cubic AgNiGaZnZr10 (space group F4132); ML-r2SCAN meta-GGA; absolute spin polarisation at the Fermi level: 3 %
triclinic H12C10SeINO6 (space group P1); ML-r²SCAN+rVV10; energy of formation including the spin-orbit interaction: -0.3 eV/atom
orthorhombic Ni2F8I3NSn (space group Pna21); ML-r²SCAN+rVV10 shifted to the HSE06 gap; theoretical maximum power conversion efficiency of a 0.5 μm thick solar cell from direct absorption: 6 %
orthorhombic Ba6Br5I7 (space group Amm2); ML-r²SCAN+rVV10 shifted to the HSE06 gap; V-number: 28
cubic PtEu (space group Pm-3m); ML-r2SCAN meta-GGA; ħω of the lowest plasmon: 11 eV
tetragonal yttrium lithium fluoride; ML-r2SCAN meta-GGA; vibrational contribution to the free energy at 100 K: 53 meV/atom
rhodium (001)/S-ended Ti2SC (0001) (211 MAX structure) stack; ML-r²SCAN+rVV10 (remark: this method failed a lab check); contact angle: 94 °
trigonal AlGePO6 (space group P-31c); ML-r²SCAN+U; inverse volume compressibility: 241 GPa